Learned estimates of DFT results for possibly hypothetical materials.

rhombohedral NH4Zn2(BiO3)F2 in R3
functional: ML-r²SCAN+rVV10
high-frequency edge of the phonon DOS: 3583 cm⁻¹

tetragonal Sr2ZnSi2O7 in P-421m
functional: ML-r²SCAN
high-frequency edge of the phonon DOS: 1062 cm⁻¹

tetragonal Mo5Ta3 in I4/mcm
functional: ML-r²SCAN
high-frequency edge of the phonon DOS: 279 cm⁻¹

hexagonal BaCeN2 in P63/mmc
functional: ML-r²SCAN
high-frequency edge of the phonon DOS: 494 cm⁻¹